Properties predicted by machine learning for materials that may not exist (not first-principles results).

## ZrAl8Zn24Cu12Ag3 in Pm
ML-r2SCAN results
enthalpy of formation: -0.10 eV/atom